Li2TiZn6 (space group P6/mmm, no. 191) by ML-r2SCAN -> plasma frequency along the direction where it is highest 5.24 eV
LaAu8S2 (space group P-1) by ML-r2SCAN -> plasma frequency along the direction where it is highest 3.64 eV
Tl9Sn4 (space group P6_3/mmc, no. 194) by ML-r2SCAN -> plasma frequency along the direction where it is highest 4.51 eV
Lu2Fe15Cu3Ru10 (space group Pmmm) by ML-r2SCAN -> plasma frequency along the direction where it is highest 3.42 eV
V3Co2Pt3 (space group Pmmm, no. 47) by ML-r2SCAN -> plasma frequency along the direction where it is highest 3.77 eV
Ce4PtSSe2 (space group P2/m, no. 10) by ML-r2SCAN+rVV10 -> plasma frequency along the direction where it is highest 2.22 eV
Zr3PdP4 (space group Pm) by ML-r2SCAN -> plasma frequency along the direction where it is highest 1.93 eV
Nb3MoSe8 (space group Cm, no. 8) by ML-r2SCAN+rVV10 -> plasma frequency along the direction where it is highest 1.52 eV